Machine-learning estimates, not calculations

Na2S(111) (Fm-3m)/Bi4Te3(10-14) (R-3m) interface by ML-predicted r2SCAN+rVV10 => work of separation W_sep 0.3 J/m^2
MoO2(101) (P4_2/mnm)/V2AlC(0001) (P6_3/mmc) interface by ML-predicted r2SCAN+rVV10 => work of separation W_sep 4.13 J/m^2
ZrGe(001) (Pnma)/Mo5Ge3(110) (I4/mcm) interface by ML-predicted r2SCAN+rVV10 => work of separation W_sep 2.92 J/m^2
InS(100) (Pnnm)/PbTiO3(100) (Pm-3m) interface by ML-predicted r2SCAN+rVV10 => work of separation W_sep 0.64 J/m^2
HfMo2(100) (Fd-3m)/NbN(10-11) (P-6m2) interface by ML-predicted r2SCAN+rVV10 => work of separation W_sep 4.34 J/m^2
AgMg(110) on Mo2C(111) (ζ-Fe2N structure) by ML-predicted r2SCAN+rVV10 (remark: this method has passed no lab check, and failed one on pairs that react) => work of separation W_sep 2.42 J/m^2
Be(0001) on Al-ended Ti2AlC(0001) (211 MAX structure) by ML-predicted r2SCAN+rVV10 (remark: this method has passed no lab check, and failed one on pairs that react) => work of separation W_sep 2.48 J/m^2
BiInO3(100) (Pna2_1)/InP(110) (F-43m) interface by ML-predicted r2SCAN+rVV10 => work of separation W_sep 1.32 J/m^2
P63/mmc Nb2GaC(0001) on Fm-3m NaCl(100) by ML-predicted r2SCAN+rVV10 (remark: this method failed a lab check: work of separation) => work of separation W_sep 0.42 J/m^2
I-43d Bi4Si3O12(110) on R-3 BaSnF6(01-12) by ML-predicted r2SCAN+rVV10 => work of separation W_sep 0.56 J/m^2
YMg(110) (Pm-3m)/Mg2Sn(110) (Fm-3m) interface by ML-predicted r2SCAN+rVV10 (remark: this method failed a lab check: work of separation) => work of separation W_sep 1.65 J/m^2
Pr2O2Te(101) (I4/mmm)/LuVO4(100) (I4_1/amd) interface by ML-predicted r2SCAN+rVV10 => work of separation W_sep 0.72 J/m^2
YSi2(11-20) (P6/mmm)/ZrPtGe(101) (Pnma) interface by ML-predicted r2SCAN+rVV10 => work of separation W_sep 2.45 J/m^2
Ir(111) (Fm-3m)/Bi2Ir2O7(111) (Fd-3m) interface by ML-predicted r2SCAN+rVV10 => work of separation W_sep 2.93 J/m^2
TiTc(100) (Pm-3m)/Au(100) (Fm-3m) interface by ML-predicted r2SCAN+rVV10 => work of separation W_sep 3.34 J/m^2
Hf2Si(001) (I4/mcm)/NbN(100) (Fm-3m) interface by ML-predicted r2SCAN+rVV10 => work of separation W_sep 3.17 J/m^2